ML-r2SCANh predicts that Ca<sub>15</sub>Zn<sub>4</sub>Sn<sub>2</sub>PoS<sub>22</sub> (P2/c) has an electronic permittivity of 5.42.
ML-r2SCAN predicts that IrSbS (R3m) has an electronic permittivity by r2SCAN of 15.3.